| Compound | Functional | Remark | Barrier height for electrons going from In₀.₆₂₅Al₀.₃₇₅As to InP₀.₈₁₂₅Sb₀.₁₈₇₅ [eV] |
|---|---|---|---|
| InₓAl₁₋ₓAs (x = 0.625)/InP₁₋ₓSbₓ (x = 0.1875) interface, strained to GaAs (001) | ML-HSE06 + SOC | this method failed a lab check | -0.2 |